Predictions of a model fitted to DFT:

Task: estimate the ML-r²SCAN+D4 result for orthorhombic O₁₄Te₃V₂ [Pmmn].
Answer: enthalpy of formation -1.5 eV/atom

Task: estimate the ML-r²SCAN result for amorphous SiO2/HfO2 with an oxide layer of 75% Sr and 25% Ba (remark: a learned potential made the glass; this method failed a lab check; the HfO2 is largely crystalline).
Answer: ΔV_th -1.23 V

Q: What does ML-DD-RSH-CAM with spin-orbit coupling give for tetragonal AgBe₂GaSe₄ [I4̄2m]?
A: The predicted band gap is 3.1 eV.

Q: What does ML-r²SCAN+rVV10 with HSE06 band edges give for an InAs(110) [F4̄3m]/BN(100) [F4̄3m] junction?
A: The valence band lineup (film measured from the substrate) is 1.4 eV.

Q: What does ML-r²SCAN+U give for monoclinic Ba₂BeHfLaS₇ [P2₁] (remark: without LO-TO splitting)?
A: The highest-frequency Γ mode without LO–TO splitting is 572 cm-1.

Task: estimate the ML-r²SCAN result for Nb–Sb–Se glass (12 at.% Nb, 31 at.% Sb and 57 at.% Se) (remark: a learned potential made the glass).
Answer: ε_s 26

Task: estimate the ML-r²SCAN+rVV10 result for monoclinic AsBrCa₃Cl₂ [P2₁].
Answer: hole eff. mass 1.1 mₑ

Q: What does ML-r²SCAN give for hexagonal Nb₅P₃Sn₉Ti₁₀ [P6₃/mcm]?
A: The free-carrier plasma frequency is 2.1 eV.

Q: What does ML-r²SCAN+rVV10 give for Co(101̄1) [P6₃/mmc] on top of ZrSi₂(001) [Cmcm] (remark: this method failed a lab check)?
A: The work of interfacial separation is 3.9 J m-2.

Task: estimate the ML-r²SCAN+rVV10 result for Si-Ca-O-N glass (cation ratio Si:Ca = 82:18, N/(N+O) = 0.94) (remark: a learned potential made the glass).
Answer: Young's modulus 197 GPa

Task: estimate the ML model of a dielectric-dependent hybrid + spin-orbit coupling result for a LaScO₃/NaSbO₃ heterostructure on PbSnO₃(001) (remark: this method failed a lab check).
Answer: valence band lineup (first layer measured from the second layer) 0.4 eV

Task: estimate the ML-r²SCAN result for trigonal zinc hexafluorogermanate [P3̄1c].
Answer: hole eff. mass 8 mₑ

Q: What does ML-r²SCAN+rVV10 give for orthorhombic BaCdMgPSb [Cmc2₁]?
A: The enthalpy of formation is -0.9 eV/atom.

Q: What does ML-HSE06 give for S vacancy in RbCu2VS4 [Ama2] (remark: further charges may be stable)?
A: The (+/0) charge transition level above the VBM is 1.1 eV.

Q: What does ML-r²SCAN give for the tetragonal Mn₂O₇RaSr₂(110) surface [I4/mmm]?
A: The specific surface energy is 1.0 J m-2.

Task: estimate the ML-r²SCAN+rVV10 with HSE06 band edges result for Pt(001)/AlPO₄(101̄2).
Answer: n-type Schottky barrier 3.7 eV

Task: estimate the ML-r²SCAN+rVV10 with HSE06 band edges result for I-4 Ni3P(110) on Pnma Sb2Se3(100) (remark: this method failed a lab check).
Answer: n-type Schottky barrier 0.5 eV

Task: estimate the ML-r²SCAN+rVV10 with HSE06 band edges result for Pm-3m KZnF3(110) on P63/m Ba4Ta2O9(0001), fit 2.
Answer: valence band lineup (film measured from the substrate) -3.6 eV

Task: estimate the ML-HSE06 result for the (110) surface of Ba2SiSe4 [P21/c] (from the bulk band edges).
Answer: ionization potential (IP) 4.9 eV

Q: What does ML-r²SCAN+rVV10 give for SiZrOx glass (Si:Zr = 67:33) (remark: a learned potential made the glass)?
A: The ΔE_f is -3.2 eV/atom.

Task: estimate the ML-r²SCAN+rVV10 with HSE06 band edges result for SrSn₂As₂(0001) [R3̄m] on Mg₄Ta₂O₉(0001) [P3̄c1] (remark: this method failed a lab check).
Answer: n-type Schottky barrier 2.9 eV

Q: What does ML-r²SCAN give for Hg solute in W at 550 K?
A: The grain boundary segregation free energy is -1.8 eV.

Task: estimate the ML-r²SCAN result for YBiCo2Se5 [Pm] (at 300 K).
Answer: phonon thermal conductivity of the isotopically pure crystal 1.0 W/mK

Task: estimate the ML-r²SCAN with hybrid band edges result for the Si/B₀.₉Sc₀.₁O₁.₂₉N₀.₁₄ interface (remark: a learned potential made the glass; this method failed a lab check).
Answer: conduction band lineup (insulator measured from the semiconductor) 3.2 eV